{"formula": "Ca₂SrS₃", "sg": "Immm", "xc": "ML-r2SCAN+rVV10", "electron mass (along c) [m_e]": 0.45}
{"formula": "ZnOCl", "sg": "Pbca", "xc": "ML-r2SCAN+rVV10", "electron mass (along c) [m_e]": 2.71}
{"formula": "FeIn(SbO₄)₂", "sg": "I4̄m2", "xc": "ML-DFT-r2SCAN", "electron mass (along c) [m_e]": 0.48}
{"formula": "K₄Mg₃Cl₁₀", "sg": "I4/mmm", "xc": "ML-r2SCAN+rVV10", "electron mass (along c) [m_e]": 0.74}
{"formula": "MnNbCrO₆", "sg": "P4₂nm", "xc": "ML-r2SCAN+U", "electron mass (along c) [m_e]": 1.70}
{"formula": "TlGa₃I₄", "sg": "Cmmm", "xc": "ML-r2SCAN+rVV10", "electron mass (along c) [m_e]": 0.255}
{"formula": "Sr₂MoO₅", "sg": "I4/m", "xc": "ML-r2SCAN+U", "electron mass (along c) [m_e]": 3.9}
{"formula": "Cs₃RbNd₄Zn₄Se₁₂", "sg": "P1̄", "xc": "ML-r2SCAN+rVV10", "electron mass (along c) [m_e]": 1.49}
{"formula": "AgIn₅S₈", "sg": "P4̄2m", "xc": "ML-r2SCAN+rVV10", "electron mass (along c) [m_e]": 0.246}
{"formula": "PbMgSnO4", "sg": "Imma", "xc": "ML-DFT-r2SCAN", "electron mass (along c) [m_e]": 0.49}
{"formula": "YLuO₃", "sg": "Ibca", "xc": "ML-DFT-r2SCAN", "electron mass (along c) [m_e]": 0.52}
{"formula": "Ga₂Cr₂Sb₂O₉", "sg": "P2₁/c", "xc": "ML-DFT-r2SCAN", "electron mass (along c) [m_e]": 0.99}
{"formula": "CaMgH₄", "sg": "Cmc2₁", "xc": "ML-DFT-r2SCAN", "electron mass (along c) [m_e]": 0.92}
{"formula": "SnGeSiO₆", "sg": "P312", "xc": "ML-DFT-r2SCAN", "electron mass (along c) [m_e]": 0.33}
{"formula": "Na2YCuPS8", "sg": "I4/mcm", "xc": "ML-DFT-r2SCAN", "electron mass (along c) [m_e]": 3.5}
{"formula": "Sr3MgSnN4", "sg": "Pnna", "xc": "ML-DFT-r2SCAN", "electron mass (along c) [m_e]": 0.29}
{"formula": "Zn₄MnS₄Se", "sg": "I4̄", "xc": "ML-r2SCAN+rVV10", "electron mass (along c) [m_e]": 0.29}
{"formula": "Rb₄AmF₁₀", "sg": "C2/m", "xc": "ML-r2SCAN+rVV10", "electron mass (along c) [m_e]": 17.7}
{"formula": "C₁₀H₁₀SnI", "sg": "Cmcm", "xc": "ML-r2SCAN+rVV10", "electron mass (along c) [m_e]": 1.39}
{"formula": "Sr3Al4InAs4P3", "sg": "Cc", "xc": "ML-r2SCAN+rVV10", "electron mass (along c) [m_e]": 0.70}
{"formula": "SrSeO4", "sg": "I41/a", "xc": "ML-DFT-r2SCAN", "electron mass (along c) [m_e]": 0.61}
{"formula": "RbCdNb2O6F", "sg": "Imma", "xc": "ML-DFT-r2SCAN", "electron mass (along c) [m_e]": 2.28}
{"formula": "InGa₂Sn₈Te₁₀As", "sg": "R3m", "xc": "ML-r2SCAN+rVV10", "electron mass (along c) [m_e]": 0.35}
{"formula": "K₂CdBiH", "sg": "C2", "xc": "ML-r2SCAN+rVV10", "electron mass (along c) [m_e]": 0.30}
{"formula": "Sr₂Ca₄Te₃Se₃", "sg": "P6₃/mmc", "xc": "ML-r2SCAN+rVV10", "electron mass (along c) [m_e]": 0.59}
{"formula": "Ba₃Li₂Ta₂W₂O₁₆", "sg": "R3̄m", "xc": "ML-DFT-r2SCAN", "electron mass (along c) [m_e]": 6.7}
{"formula": "SrCaTe4", "sg": "P4/nbm", "xc": "ML-r2SCAN+rVV10", "electron mass (along c) [m_e]": 3.6}
{"formula": "Tl₁₀Zn₃Cl₁₆", "sg": "Pma2", "xc": "ML-r2SCAN+rVV10", "electron mass (along c) [m_e]": 0.92}
{"formula": "KY₂AgS₄", "sg": "Cmcm", "xc": "ML-r2SCAN+rVV10", "electron mass (along c) [m_e]": 3.3}
{"formula": "Ba2Cu2NpSe5", "sg": "C2/m", "xc": "ML-r2SCAN+rVV10", "electron mass (along c) [m_e]": 6.3}
{"formula": "K3TiFe3Br12Cl3", "sg": "C2/m", "xc": "ML-r2SCAN+U+rVV10", "electron mass (along c) [m_e]": 15.2}
{"formula": "Na3CaVN3", "sg": "R-3", "xc": "ML-DFT-r2SCAN", "electron mass (along c) [m_e]": 2.25}